Estimated by a model fitted to DFT

{"formula": "wurtzite ZnO", "sg": "P63mc", "case": "As_O-Li_i complex", "xc": "ML-estimated HSE06", "binding energy with the Fermi level at the conduction band's bottom [eV]": 0.81}
{"formula": "hexagonal La2O3", "sg": "P-3m1", "case": "Ga on the O site paired with Sr replacing a La atom", "xc": "ML-predicted HSE06", "binding energy (positive if they attract) (between neutral defects) [eV]": 3.02}
{"formula": "bulk 2H-WSe2", "case": "Ta on the W sublattice in the first coordination shell of Ga occupying one W site", "xc": "ML-estimated HSE06", "binding energy of the complex formed via Ga_W(-1) + Ta_W(-1) → Ga_W–Ta_W(-2) [eV]": -0.45}
{"formula": "wurtzite GaN", "sg": "P63mc", "case": "Se occupying one N site as a nearest neighbour of the Na_i defect", "xc": "ML-HSE06", "pair binding energy for a Fermi level at the conduction band's bottom [eV]": -0.35}
{"formula": "C", "sg": "Fd-3m", "case": "V_C-Cu_i pair", "xc": "ML-predicted HSE06", "binding energy (positive if they attract) (v_C(-1) + Cu_i(-1) → v_C–Cu_i(-2)) [eV]": 6.72}
{"formula": "Hf0.5Zr0.5O2 in hafnia's polar orthorhombic form, with Hf and Zr in alternate (001) planes", "case": "single Zn atom replacing Hf as a nearest neighbour of Ag at a site normally held by Hf", "xc": "surrogate HSE06", "neutral-state association energy [eV]": 0.99}
{"formula": "anatase TiO2", "case": "1NN complex of Sn substituting for Ti with In at a site normally held by Ti", "xc": "estimated HSE06", "binding energy (positive if they attract) (In_Ti(+1) + Sn_Ti(0) → In_Ti–Sn_Ti(+1)) [eV]": 0.05}
{"formula": "orthorhombic Si2N2O", "case": "nearest-neighbour pair of Fe occupying one Si site and one Re atom in place of a host Si atom", "xc": "ML-HSE06", "fixed-charge binding energy (q = -2) [eV]": 0.59}
{"formula": "wurtzite BeO", "sg": "P63mc", "case": "carbon in place of one oxygen atom paired with a nitrogen interstitial", "xc": "estimated HSE06", "binding energy (positive if they attract) (Fermi level at the conduction band's bottom) [eV]": -1.64}
{"formula": "bixbyite In2O3", "case": "Ag on In's site next to Ca on In's site", "xc": "ML-estimated HSE06", "binding energy (positive if they attract) (Ag_In(+1) + Ca_In(0) → Ag_In–Ca_In(+1)) [eV]": 0.85}
{"formula": "m-HfO2", "case": "nearest-neighbor pair of a Mn interstitial and a Si_Hf substitution", "xc": "ML-estimated HSE06", "pair binding energy (Si_Hf(0) + Mn_i(+1) → Si_Hf–Mn_i(+1)) [eV]": 1.54}
{"formula": "wurtzite AlN", "sg": "P63mc", "case": "Ba on Al's site next to P on N's site", "xc": "estimated HSE06", "association energy for Ba_Al(+2) + P_N(+2) → Ba_Al–P_N(+4) [eV]": 2.51}
{"formula": "zinc-blende ZnS", "sg": "F-43m", "case": "complex of Mo in place of one Zn atom and interstitial Mn", "xc": "ML-predicted HSE06", "energy gain upon Mo_Zn(+2) + Mn_i(+2) → Mo_Zn–Mn_i(+4) [eV]": -1.53}
{"formula": "CuAu-I ordered InGaAs2", "sg": "P-4m2", "case": "one Ti atom in place of a host Ga atom with a vacancy on the As sublattice as its nearest neighbour, an ordered alloy", "xc": "surrogate HSE06", "neutral binding energy [eV]": 0.16}
{"formula": "alpha-quartz SiO2", "sg": "P3221", "case": "Al on Si's site next to Nb on Si's site", "xc": "surrogate HSE06", "defect-pair binding energy for Al_Si(0) + Nb_Si(+1) → Al_Si–Nb_Si(+1) [eV]": 0.32}
{"formula": "3C-SiC", "case": "Be on Si's site next to Re on C's site", "xc": "estimated HSE06", "binding energy for all-neutral constituents [eV]": 5.67}
{"formula": "diamond cubic Si", "sg": "Fd-3m", "case": "1NN complex of an interstitial F atom with S substituting for Si", "xc": "estimated HSE06", "binding energy at E_F = the conduction band's bottom [eV]": 1.18}
{"formula": "zinc-blende CdTe", "sg": "F-43m", "case": "substitutional Be on the Cd sublattice paired with Na replacing a Cd atom", "xc": "estimated HSE06", "energy lowering upon pairing, Be_Cd(0) + Na_Cd(-1) → Be_Cd–Na_Cd(-1) [eV]": 0.13}
{"formula": "cubic BN", "case": "C_B-K_i complex", "xc": "ML-estimated HSE06", "binding energy when E_F lies at mid-gap [eV]": -0.8}
{"formula": "monoclinic Ga2O3", "case": "Sc on the Ga sublattice and substitutional Ca on the Ga site on neighbouring sites", "xc": "ML-estimated HSE06", "complex binding energy with E_F at the conduction band's bottom [eV]": 0.05}
{"formula": "zinc-blende ZnSe", "sg": "F-43m", "case": "interstitial Se next to interstitial Se", "xc": "surrogate HSE06", "stabilization energy of the pair in Se_i(+1) + Se_i(+1) → Se_i–Se_i(+2) [eV]": 0.58}
{"formula": "baddeleyite (ZrO2)", "case": "In at a site normally held by Zr and one Y atom in place of a host Zr atom side by side", "xc": "estimated HSE06", "neutral-state association energy [eV]": 1.16}
{"formula": "zinc-blende Si0.5Ge0.5", "case": "substitutional vanadium impurity at the Ge site next to a substitutional As impurity at the Si site, ordered mixed crystal", "xc": "ML-estimated HSE06 hybrid DFT", "binding energy Eb (energy cost of separating the pair) for neutral pair from neutral constituents [eV]": 1.93}
{"formula": "bulk 2H-MoS2", "case": "O on S's site next to interstitial Fe", "xc": "estimated HSE06", "neutral complex dissociation energy [eV]": 0.17}